Rough figures, taken from calculations and perturbed at random

α-Al2O3, La_Al-Cu_i complex / approximate HSE06 / binding energy (positive if they attract) (between neutral defects): 0.66 eV
crystalline InGaZnO4, with Ga and Zn ordered in rows, Li on Zn's site next to Mg on Zn's site / approximate HSE06 / binding energy (Fermi level at the valence band's top): 0.09 eV
diamond, Mg_C-O_C complex / approximate HSE06 / binding energy (attraction positive) for Mg_C(0) + O_C(+1) → Mg_C–O_C(+1): 5.27 eV
monoclinic ZrO2, scandium substituting for zirconium paired with silicon substituting for zirconium / approximate HSE06 (remark: the host may rearrange around Sc_Zr–Si_Zr(+1)) / complex binding energy for total charge +1: 0.25 eV
wurtzite GaN, C_Ga-In_Ga pair / approximate HSE06 / association energy for C_Ga(+1) + In_Ga(0) + e⁻ → C_Ga–In_Ga(0): 0 eV
Hf0.5Zr0.5O2 in hafnia's polar orthorhombic form, with Hf and Zr in alternate (001) planes, vacancy of Hf next to interstitial H / approximate HSE06 (remark: the host may rearrange around v_Hf–H_i(0); the host may rearrange around v_Hf(-1); v_Hf can rearrange into a lower defect) / pair binding energy (v_Hf(-1) + H_i(+1) → v_Hf–H_i(0)): 1.21 eV
β-Ga2O3, Zr on Ga's site next to a vacancy of Ga / approximate HSE06 (remark: Zr_Ga–v_Ga(+2) can rearrange into a lower defect; the host may rearrange around Zr_Ga–v_Ga(+2); Zr_Ga–v_Ga can rearrange into a lower defect; v_Ga(+2) can rearrange into a lower defect; the host may rearrange around v_Ga(+2); v_Ga can rearrange into a lower defect) / binding energy for E_F pinned at the host's own trapped hole's level: -0.82 eV
monoclinic HfO2 in P21/c, nearest-neighbour configuration of Y occupying one Hf site and Y substituting for Hf / approximate HSE06 (remark: the host may rearrange around Y_Hf–Y_Hf(+1); the host may rearrange around Y_Hf(+1)) / complex binding energy with E_F at the host's own trapped hole's level: 0.27 eV